orthorhombic Cd2ZnO3 (Imm2), Cl_O by ML-r2SCAN with HSE06 band edges (remark: further charges may be stable) -> (+1/0) charge transition level below the CBM 0.00 eV
orthorhombic ordered Sn0.875Si0.125O2 (Immm), H_i by ML-DD-RSH-CAM (remark: further charges may be stable) -> (+1/0) charge transition level below the CBM 0.30 eV
triclinic CuGePS (P1), Cl_S by ML-r2SCAN with HSE06 band edges (remark: further charges may be stable) -> (+1/0) charge transition level below the CBM 0.24 eV
orthorhombic IrS2 (Pnma), F_S by ML-HSE06 (remark: further charges may be stable) -> (+1/0) charge transition level below the CBM 0.24 eV
orthorhombic SiSeS (Cmmm), I_Se by ML-r2SCAN+rVV10 with HSE06 band edges (remark: further charges may be stable) -> (+1/0) charge transition level below the CBM 1.21 eV
orthorhombic BaCuScTe2Se (Cmcm), F_Se by ML-r2SCAN+rVV10 with HSE06 band edges (remark: further charges may be stable) -> (+1/0) charge transition level below the CBM 0.03 eV
orthorhombic ordered BaSe0.8S0.2 (Immm), La_Ba by ML-r2SCAN+rVV10 with HSE06 band edges (remark: further charges may be stable) -> (+1/0) charge transition level below the CBM 0.01 eV
rhombohedral aluminium trifluoride (AlF3) (R-3c, no. 167), Al-site Sm by ML-r2SCAN with HSE06 band edges (remark: further charges may be stable; 4f levels left out) -> (+1/0) charge transition level below the CBM 7.52 eV
Sc2Te3 (Fddd), interstitial Li by ML-r2SCAN+rVV10 with HSE06 band edges (remark: further charges may be stable) -> (+1/0) charge transition level below the CBM 0.03 eV
cubic InN, silver replacing nitrogen by ML-HSE06 (remark: further charges may be stable) -> (+1/0) charge transition level below the CBM 0.11 eV
cubic Au3NbTe4 (P-43m), F_Te by ML-HSE06 (remark: further charges may be stable) -> (+1/0) charge transition level below the CBM 0.70 eV
monoclinic YSbO4 (C2/c), Sb_Y by ML-HSE06 (remark: further charges may be stable) -> (+1/0) charge transition level below the CBM 2.70 eV
orthorhombic MgZn2O3 (Imm2), F_O by ML-HSE06 (remark: further charges may be stable) -> (+1/0) charge transition level below the CBM 0.05 eV
cubic Mg6TiO8 (Fm-3m), F_O by ML-HSE06 (remark: further charges may be stable) -> (+1/0) charge transition level below the CBM 1.08 eV
Cu2CdGeS4 (I-4), In on Cd's site by ML-HSE06 (remark: further charges may be stable) -> (+1/0) charge transition level below the CBM 0.04 eV
half-Heusler TaRuSb, Sn_Sb by ML-r2SCAN with HSE06 band edges (remark: further charges may be stable) -> (+1/0) charge transition level below the CBM 1.21 eV
hexagonal ScAlCO (P6_3mc), N_C by ML-r2SCAN with HSE06 band edges (remark: further charges may be stable) -> (+1/0) charge transition level below the CBM 0.01 eV
orthorhombic MgB2C2 (Cmce), B_i by ML-r2SCAN with HSE06 band edges (remark: further charges may be stable) -> (+1/0) charge transition level below the CBM 0.94 eV
β-BaAlF5, Gd_Ba by ML-HSE06 (remark: further charges may be stable; 4f levels left out) -> (+1/0) charge transition level below the CBM 1.17 eV
Bi2Se3 (C2/m), C on Bi's site by ML-r2SCAN+rVV10 with HSE06 band edges (remark: further charges may be stable) -> (+1/0) charge transition level below the CBM 0.33 eV
rhombohedral RbDyS2 (R-3m), F_S by ML-HSE06 (remark: further charges may be stable; 4f levels left out) -> (+1/0) charge transition level below the CBM 0.05 eV
tetragonal SrB2Ge2 (I4/mcm), Ge_B by ML-DD-RSH-CAM (remark: further charges may be stable) -> (+1/0) charge transition level below the CBM 0.07 eV
tetragonal SrCuSF (P4/nmm), Co_Cu by ML-HSE06 (remark: further charges may be stable) -> (+1/0) charge transition level below the CBM 1.68 eV
La2Ti2O7 (C2/m), O vacancy by ML-DD-RSH-CAM (remark: further charges may be stable) -> (+1/0) charge transition level below the CBM 1.98 eV